Approximate values: calculated results with some random noise added.

The approximate HSE06 energy relative to the main interface site (as an interstitial, in the interior of Si0.5Ge0.5) for Na as an interstitial at the interface of Si0.5Ge0.5 on Si(110) (1.19×10¹⁴ per cm²) (remark: the alloy is an ordered stand-in) is 0.02 eV.
Approximate HSE06 energy relative to the main interface site (in place of Si, in the interior of Si) for the Ge/Si(001) heterostructure with an interfacial Ge or Si atom replaced by Ga (at a coverage of 1.69 × 10¹⁴ atoms cm⁻²): about 0.61 eV.
The energy relative to the main interface site (in place of Ge, in the interior of Ge) that approximate HSE06 assigns to B in place of Ge or Si at the interface of Ge on Si(111) (1.95×10¹⁴ per cm²) is about -0.18 eV.
The approximate r2SCAN number for the energy relative to the main interface site (in place of Si, in the second atomic layer of Si) of the Ge/Si(111) heterostructure with an interfacial Ge or Si atom replaced by N (at a coverage of 1.95 × 10¹⁴ atoms cm⁻²) (remark: another sort of site lies lower) is -0.05 eV.
For an interstitial lithium impurity at the film-substrate interface of Si0.75Ge0.25 on Si(001) (at a coverage of 1.69 × 10¹⁴ atoms cm⁻²) (remark: the alloy is an ordered stand-in), we find the approximate HSE06 energy relative to the main interface site (as an interstitial, in the interior of Si0.75Ge0.25) to be -0.03 eV.
For the Si0.75Ge0.25/Si(001) heterojunction with Mg on an interfacial Ge or Si site (at a coverage of 1.69 × 10¹⁴ atoms cm⁻²) (remark: the alloy is an ordered stand-in), the energy relative to the main interface site (in place of Si, in the sixth atomic layer of Si) at the approximate r2SCAN level of theory is about 0.29 eV.
For an interstitial chlorine impurity at the film-substrate interface of GaP on Si(001) (at a coverage of 1.69 × 10¹⁴ atoms cm⁻²), the approximate HSE06 energy relative to the main interface site (as an interstitial, in the interior of GaP) is about 0.64 eV.
For Te in place of As or P at the interface of In0.5Al0.5As on InP(001) (1.43×10¹⁴ per cm²), the energy relative to the main interface site (in place of P, in the fourth atomic layer of InP) expected from approximate HSE06 is -0.01 eV.
For the energy relative to the main interface site (in place of As, in the second atomic layer of In0.5Al0.5As) of Bi_As at the In0.5Al0.5As/In0.5Ga0.5As(001) interface (at a coverage of 1.44 × 10¹⁴ atoms cm⁻²), approximate r2SCAN yields about 0.19 eV.
The energy relative to the main interface site (in place of Al, in the interior of AlAs) for the Ge-for-Al or Ge-for-Ga substitution at the heterointerface of AlAs on (001)-oriented GaAs (at a coverage of 1.56 × 10¹⁴ atoms cm⁻²), according to approximate r2SCAN, is about 0.00 eV.
The approximate HSE06 result for the energy relative to the main interface site (in place of Ge, in the interior of Ge) of substitutional S on Ge or Si sites at the Ge/Si0.25Ge0.75(001) interface (at a coverage of 1.59 × 10¹⁴ atoms cm⁻²) (remark: the alloy is an ordered stand-in) is about 0.14 eV.
Note that the approximate HSE06 energy relative to the main interface site (in place of As, in the second atomic layer of GaAs) for Se_As at the In0.25Ga0.75As/GaAs(001) interface (at a coverage of 1.56 × 10¹⁴ atoms cm⁻²) is 0.1 eV.
